## tetragonal Sc5ZrAu4 (P4/mmm, No. 123)
ML-r2SCAN results
ρ_0λ along the best axis: 11 ×10⁻¹⁶ Ω m²

## La4Ga6NiSn3Pd2 (P4mm)
ML-r2SCAN results
ρ_0λ along the best axis: 17 ×10⁻¹⁶ Ω m²